Surrogate-model predictions

Pm-3m TiIr3(110) on R-3m NaErS2(10-14) / ML-predicted r2SCAN+rVV10 (remark: this method failed a lab check: work of separation) / work of separation 1.82 J/m²
cubic PrH$_{2}$(111) covered by tetragonal TaAs(103) / ML-predicted r2SCAN+rVV10 / work of separation 1.77 J/m²
P4/mmm MnIr(110) on Pnma BiF3(101) / ML-predicted r2SCAN+rVV10 (remark: this method failed a lab check: work of separation) / work of separation 1.43 J/m²
tetragonal LaSF(101) covered by orthorhombic YScO$_{3}$(100) / ML-predicted r2SCAN+rVV10 / work of separation 1.22 J/m²
monoclinic Pt$_{5}$Se$_{4}$(001) covered by rhombohedral LaCuO$_{3}$(11$\bar{2}$0) / ML-predicted r2SCAN+rVV10 / work of separation 0.92 J/m²
cubic PbTe(110) covered by cubic MgO(100) / ML-predicted r2SCAN+rVV10 / work of separation 0.39 J/m²
hexagonal YB$_{2}$(11$\bar{2}$0) covered by hexagonal PtSb(10$\bar{1}$0) / ML-predicted r2SCAN+rVV10 / work of separation 2.02 J/m²
cubic CsBr(110) covered by rhombohedral MgAl$_{2}$Se$_{4}$(0001) / ML-predicted r2SCAN+rVV10 / work of separation 0.21 J/m²